Estimates, from a fitted model

# ML-estimated formation enthalpy per atom [eV/atom]; ML-estimated Debye temperature [K]; ML-estimated melting point T_m [K]; ML-estimated highest zone-centre phonon frequency [cm⁻¹]; ML-estimated total thermal conductivity [W/m·K]
Ca<sub>2</sub>Ge<sub>6</sub>Li<sub>2</sub>MgO<sub>16</sub> = -2.38, 464, 1486, 920, 2.5
FeAg2Ge = 0.12, 245, 1008, 213, 12
CaAlHfO4F = -3.72, 495, 2153, 843, 3.6
P<sub>5</sub>Ru<sub>3</sub> = -0.59, 601, 1717, 513, 23
rubidium tellurate (Rb<sub>2</sub>TeO<sub>4</sub>) = -1.64, 224, 1098, 804, 1.5
Au5As2 = 0.05, 148, 852, 192, 19
Li<sub>2</sub>Zr = 0.05, 291, 835, 368, 25
potassium metatitanate (K<sub>2</sub>TiO<sub>3</sub>) = -2.69, 368, 1293, 791, 2.3
In<sub>2</sub>Ga = -0.03, 153, 358, 148, 58
Mg<sub>6</sub>Tl<sub>2</sub>C<sub>7</sub>O<sub>15</sub> = -1.90, 424, 1208, 1462, 3.3
Sn<sub>0.95</sub>Si<sub>0.05</sub>SbF<sub>7</sub> = -2.46, 205, 561, 707, 1.1
KNa<sub>3</sub>PbO<sub>4</sub> = -1.50, 293, 1053, 577, 1.8
K<sub>10</sub>MnSe<sub>6</sub> = -1.28, 191, 1097, 197, 1.4
NaCaP = -1.01, 409, 1478, 262, 3.5
FeAuRh<sub>2</sub> = -0.06, 294, 1577, 215, 51